Estimates, from a fitted model

As for Na12Sr2Sn4O13, its ML-estimated band gap is 2.5 eV.

As for Li2CdPbS4, its ML-estimated band gap is 1.2 eV.